formula	space group	method	density of electronic states at εF [per eV per atom]
RuCuSb4	P2/m	ML-r²SCAN	0.37